## MgCl<sub>2</sub>(0001) deposited on LaNbO<sub>4</sub>(010)
ML-r²SCAN+rVV10 with HSE06 band edges results
valence offset (film less substrate): -1.10 eV

## F-43m ZnS(110) on Pnma LaScO3(100)
ML-r²SCAN+rVV10 with HSE06 band edges results
valence offset (film less substrate): 1.59 eV

## SrHfO<sub>3</sub>(010) deposited on Rb<sub>2</sub>HgO<sub>2</sub>(001)
ML-r²SCAN+rVV10 with HSE06 band edges results
valence offset (film less substrate): 0.98 eV

## Pnnm RuP2(101) on Pnma GeS(001)
ML-r²SCAN+rVV10 with HSE06 band edges results
valence offset (film less substrate): 0.01 eV

## GaAs(110) deposited on SnWO<sub>4</sub>(010)
ML-r²SCAN+rVV10 with HSE06 band edges results
valence offset (film less substrate): 0.75 eV

## SiSe<sub>2</sub>(010) deposited on MgBr<sub>2</sub>(0001)
ML-r²SCAN+rVV10 with HSE06 band edges results
valence offset (film less substrate): 1.64 eV

## I41/amd NbBO4(110) on P63mc AlN(10-10)
ML-r²SCAN+rVV10 with HSE06 band edges results
valence offset (film less substrate): -1.86 eV

## Cu<sub>2</sub>HgSiTe<sub>4</sub>(001) deposited on CaH<sub>2</sub>(100)
ML-r²SCAN+rVV10 with HSE06 band edges results
valence offset (film less substrate): 1.69 eV

## Fm-3m CaF2(110) on P2/c InNbO4(110)
ML-r²SCAN+rVV10 with HSE06 band edges results
valence offset (film less substrate): -2.00 eV

## ZnGa<sub>2</sub>O<sub>4</sub>(110) deposited on cubic ZnS(110)
ML-r²SCAN+rVV10 with HSE06 band edges results
valence offset (film less substrate): -1.84 eV

## I4/mmm Ba2ZrS4(001) on Pm-3m SrZrO3(110)
ML-r²SCAN+rVV10 with HSE06 band edges results
valence offset (film less substrate): 1.46 eV

## LaYO<sub>3</sub>(110) deposited on SiSe<sub>2</sub>(010)
ML-r²SCAN+rVV10 with HSE06 band edges results
valence offset (film less substrate): 0.64 eV

## AlWO<sub>4</sub>(20-1) deposited on InSb(110)
ML-r²SCAN+rVV10 with HSE06 band edges results
valence offset (film less substrate): -1.83 eV

## CuAlSe<sub>2</sub>(103) deposited on BaSe(100), lattice match 2
ML-r²SCAN+rVV10 with HSE06 band edges results
valence offset (film less substrate): 0.11 eV

## F-43m BAs(110) on I41/amd TiO2(112)
ML-r²SCAN+rVV10 with HSE06 band edges results
valence offset (film less substrate): 3.16 eV

## Fm-3m ZrO2(110) on Fd-3m Bi2Sn2O7(110)
ML-r²SCAN+rVV10 with HSE06 band edges results
valence offset (film less substrate): -0.08 eV